Surrogate-model predictions

Calculations on C on O's site next to interstitial N in bixbyite In2O3 with ML-estimated HSE06 yield a binding energy (positive if they attract) (between neutral defects) of 3.14 eV. Calculations on B at a Si site paired with Mg at a C site in 4H-SiC with surrogate HSE06 (remark: shallow levels aren't counted) yield a thermodynamic charge transition level (0/-1) from the valence band of 1.64 eV. Calculations on the In_Sn-Re_Sn pair in α-SnO with estimated HSE06 yield a complex binding energy with E_F at the conduction band's bottom of 0.33 eV. Calculations on a complex of P in place of one Si atom and an Y atom occupying a Si site in beta-Si3N4 in P63/m with ML-predicted HSE06 yield an energy gain upon P_Si(+1) + Y_Si(-1) → P_Si–Y_Si(0) of 0.97 eV.